In place of calculations or measurements, all entries below give a machine-learned model's estimate of what the named method would yield. Some random noise has been added.

With exchange and correlation described by ML-estimated hybrid DFT (HSE06), the binding energy (positive if they attract) (between neutral defects) for interstitial palladium next to a magnesium-for-indium substitution in CuAu-I ordered InGaAs2 (an ordered alloy) is 0.7 eV.
Question: For Cr(110) in contact with Y2O3(110) across an interface containing a sheet density of 5.1e14 O atoms per cm² (remark: not checked against measurements), what is the relaxed work of adhesion in ML-estimated DFT (r2SCAN)? Answer: 1.0 J/m².
Estimated E_b (positive = bound) for neutral defects for the vacancy–Bi complex (V_Te–Bi_Te) in zinc blende CdTe (ML-estimated hybrid DFT (HSE06)): about 1.4 eV.
Here the pair binding energy (positive = bound) for neutral defects for a W–Zn defect pair (W_{i}–Zn_{i}) in zinc-blende SiGe (#216, an ordered alloy) is given by ML-estimated hybrid DFT (HSE06) as 1.14 eV.
Applied to the Zn_i defect at the plane of contact between a-HfO2 and Si3Ge(001) (remark: an idealized interface; a learned potential made the glass), ML-estimated DFT (r2SCAN) gives the interface segregation energy as about -2.1 eV.
For a complex of vanadium on a lattice site and Ga on a lattice site in diamond-cubic germanium (Fd-3m), the binding energy (positive if they attract) (between neutral defects) expected from ML-estimated hybrid DFT (HSE06) is 0.4 eV.
The predicted relaxed interfacial work of separation for W(110)/WSi2(101) with 1/3 ML of Cl between film and substrate (remark: not checked against measurements), using ML-estimated DFT (r2SCAN), is about 0.90 J/m².
[ML-estimated DFT (r2SCAN)] The minimum segregation energy (interface minus semiconductor interior, at the most favourable site) for the Ni3Si/Ge(110) interface with an interstitial Ti atom (remark: an idealized interface) is -2.49 eV.
The ML-estimated DFT (r2SCAN) value of the minimum segregation energy (interface minus semiconductor interior, at the most favourable site) for an interstitial Co atom at the buried interface of HfGe (FeB type)-covered Ge(110) (remark: an idealized interface) is -2.5 eV.
We consider CaO(110) covered first with 2.7 atoms of B per square nanometre and then with Cd(0001) (remark: this method failed a lab check: a work of adhesion's change between two substrates), for which the ML-estimated r2SCAN+rVV10 relaxed interfacial work of separation is 1.0 J/m².
Within ML-estimated DFT (r2SCAN), the segregation energy (minimum dopant energy over interface sites minus its energy within the semiconductor) for Mg substituting for Ge at the junction of Rh2Sn (relaxed from COD 1522864) and Ge(001) (remark: an idealized interface) comes to about -2.07 eV.
Density functional theory with ML-estimated r2SCAN+rVV10 puts the relaxed separation work for Rh(111) on tetragonal zirconia-structured HfO2(001) with an amount of P equivalent to 0.83 ML trapped beneath the film (remark: this method failed a lab check: a work of adhesion's change between two substrates) at 0.3 J/m².
Modelling In(101) bonded to C-ended W2C(110) with 13.8 atoms of B per square nanometre in between (remark: not checked against measurements) with ML-estimated DFT (r2SCAN), one finds that the relaxed interfacial work of separation is about 0.9 J/m².
Q: What is the ML-estimated hybrid DFT (HSE06) binding energy (positive if they attract) (between neutral defects) for an interstitial zinc atom paired with a tantalum atom occupying a cerium lattice site in fluorite CeO2? A: 1.7 eV.
For the binding energy E$_b$ for neutral defects (positive if bound) of a Cr interstitial defect complexed with a vanadium interstitial defect in Ge, ML-estimated hybrid DFT (HSE06) yields 2.1 eV.
For vanadium on Ge's site next to interstitial N in diamond-cubic Ge (Fd-3m), the pairing energy for neutral pair from neutral constituents (positive if bound) at the ML-estimated hybrid DFT (HSE06) level of theory is about 3.0 eV.
At the ML-estimated hybrid DFT (HSE06) level, the Eb (neutral pair from neutral constituents, positive means attraction) for a vacancy of Zn next to interstitial Zn in ZnTe (F-43m) is about 4.6 eV.
The pair dissociation energy (energy needed to split the neutral pair into isolated neutral defects) that ML-estimated hybrid DFT (HSE06) assigns to substitutional As on the Mo site as a nearest neighbour of the Mg_Te substitutional defect in 1L-MoTe2 is 1.6 eV.
